Surrogate-model predictions

| formula | symmetry | functional | remark | result |
|---|---|---|---|---|
| MgCd3Se4 | Pm-3m | ML-hybrid DFT (HSE06) | - | predicted band gap with spin-orbit coupling 0.2 eV |
| triclinic Ag1 Bi1 Mo1 O5 | P1 | ML-r²SCAN shifted to the HSE06 gap | - | direct absorption at 589 nm 0 per μm |
| monoclinic La1 O2 Sb1 Se1 | P2_1/m | ML-DFT (r2SCAN) | - | Young's modulus 71 GPa |
| tetragonal Li2 Nd2 O10 Ti3 | I4/mmm | ML-DFT (r2SCAN) | - | electron mass (in the ab plane) 0.4 m_e |
| RbDyS2 | R3 | ML-r²SCAN+rVV10 | 4f levels left out | gap slope with pressure -45 meV/GPa |
| Na2CrMoO6 | I4/mmm | ML-r²SCAN+U | - | predicted band gap with spin-orbit coupling 0.3 eV |
| monoclinic C10H8NiN14 | C2/c | ML-r²SCAN+rVV10 | - | distance to the next valence band of its spin 0.01 eV |
| tetragonal NbAs (001)/tetragonal TmOI (001) | - | ML-r²SCAN+rVV10 with HSE06 band edges | this method failed a lab check; 4f levels left out | hole barrier 3.4 eV |
| rhombohedral ordered Ba0.5Sr0.5ScRhS4 | R3 | ML-DFT (r2SCAN) | - | vibrational free energy (298 K) -8 meV/atom |
| Rb9V4SnSb10 | Pmn21 | ML-DFT (r2SCAN) | - | lead of parallel spins over the best other order 0 meV per magnetic atom |
| BaLaRh4 | F-43m | ML-DFT (r2SCAN) | - | mean interband ε2 from 800 to 2500 nm 49 |
| hexagonal In1 Mo2 N1 | P6_3/mmc | ML-DFT (r2SCAN) | - | unscreened plasma energy of free electrons 4.3 eV |
| orthorhombic Au4 Mn1 S1 | Cmmm | ML-DFT (r2SCAN) | - | interband ε2 (1 eV) 19 |
| NaSn2(PO4)3 | R-3c | ML-DFT (r2SCAN) | - | volume 13 Å³ per atom |
| hexagonal Ga2 Ru1 Zr6 | P-62m | ML-DFT (r2SCAN) | - | longitudinal sound speed 5.0 km/s |
| tetragonal As2 Ca1 Nb2 | I4/mmm | ML-DFT (r2SCAN) | - | elastic constant (C12) 108 GPa |